Neural-network predictions for known or invented materials (not first-principles results):

[ML-DFT-r2SCAN] Zr2N [P-3m1], neutral N-site vacancy (V_N), under nitrogen-rich conditions: formation energy = 4.08 eV
[ML-DFT-r2SCAN] TmRh3S [Pm-3m], neutral Rh-site vacancy (V_Rh), under rhodium-rich conditions: formation energy = -0.06 eV
[ML-DFT-r2SCAN] BaPb4O5 [C2/m], neutral Pb-site vacancy (V_Pb), under lead-rich conditions: formation energy = 3.68 eV
[ML-DFT-r2SCAN] Ti3Sb [Pm-3n], neutral Sb-site vacancy (V_Sb), under antimony-rich conditions: formation energy = 4.47 eV